Machine-learning estimates for possibly hypothetical materials (not first-principles results).

La2O2Te(102) on RbErS2(10-11) / ML-r2SCAN+rVV10 (remark: this method failed a lab check) / work of separation (WoS): 0.6 J m-2